Estimates for ideal, clean interfaces

Q: What does ML-estimated r2SCAN+rVV10 give for the orthorhombic TlF3 (101)/rhombohedral BaNiF6 (10-10) interface?
A: The work of separation W_sep is 0.3 J/m2.

Q: What does ML-estimated r2SCAN+rVV10 give for P-3m1 Ni2In3(01-11) on Cc Cu2GeSe3(010) (remark: this method failed a lab check: work of separation)?
A: The work of separation W_sep is 1.2 J/m2.

Task: estimate the ML-estimated r2SCAN+rVV10 result for P63/mmc Ti2AlC(0001) on Pm-3m CsPbCl3(110) (remark: this method failed a lab check: work of separation).
Answer: work of separation W_sep 1.89 J/m2

Task: estimate the ML-estimated r2SCAN+rVV10 result for the orthorhombic PtGe2 (010)/cubic CsAu (110) interface (remark: this method failed a lab check: work of separation).
Answer: work of separation W_sep 1.04 J/m2

Task: estimate the ML-estimated r2SCAN+rVV10 result for the L12 Ni3Si (111)/CrB-type TaB (001) interface.
Answer: work of separation W_sep 4.55 J/m2

Q: What does ML-estimated r2SCAN+rVV10 give for the monoclinic Nb2Se (100)/orthorhombic HfSi (001) interface?
A: The work of separation W_sep is 2.01 J/m2.

Q: What does ML-estimated r2SCAN+rVV10 give for the body-centered tetragonal In (001)/orthorhombic Ni2Ge (100) interface?
A: The work of separation W_sep is 2.04 J/m2.

Task: estimate the ML-estimated r2SCAN+rVV10 result for the MAX-phase Ti2GaN (10-10)/tetragonal MgF2 (100) interface (remark: this method failed a lab check: work of separation).
Answer: work of separation W_sep 0.81 J/m2

Task: estimate the ML-estimated r2SCAN+rVV10 result for the hexagonal Zr5Si3 (10-10)/α-Ti3AlC2 (0001) interface.
Answer: work of separation W_sep 4.06 J/m2

Q: What does ML-estimated r2SCAN+rVV10 give for the WC-type MoP (0001)/hexagonal perovskite Ba5Nb4O15 (0001) interface (remark: this method failed a lab check: work of separation)?
A: The work of separation W_sep is 1.51 J/m2.

Task: estimate the ML-estimated r2SCAN+rVV10 result for the antiperovskite Ti3InN (100)/rock-salt InTe (110) interface.
Answer: work of separation W_sep 1.94 J/m2

Q: What does ML-estimated r2SCAN+rVV10 give for C2 Ni5Ge3(100) on Pbam Pb3O4(110) (remark: this method failed a lab check: work of separation)?
A: The work of separation W_sep is 1.16 J/m2.

Q: What does ML-estimated r2SCAN+rVV10 give for the NaCl-type TbTe (100)/β-Mo2N (101) interface?
A: The work of separation W_sep is 2.54 J/m2.

Q: What does ML-estimated r2SCAN+rVV10 give for R-3m Bi4Se3(0001) on P42/mnm MoO2(101)?
A: The work of separation W_sep is 0.75 J/m2.

Q: What does ML-estimated r2SCAN+rVV10 give for the B2 ErMg (100)/cubic CaF2 (110) interface (remark: this method failed a lab check: work of separation)?
A: The work of separation W_sep is 1.16 J/m2.

Q: What does ML-estimated r2SCAN+rVV10 give for the hexagonal MoN (10-10)/hexagonal CuScO2 (11-20) interface (remark: this method failed a lab check: work of separation)?
A: The work of separation W_sep is 1.58 J/m2.